| Crystal | Space group | Functional | B0 [GPa] |
|---|---|---|---|
| rhombohedral ordered Zr0.75Ti0.25Ir2 | R3m | ML-DFT (r2SCAN) | 265 |
| tetragonal Nb3 Rh1 Ta4 | P4/mmm | ML-DFT (r2SCAN) | 206 |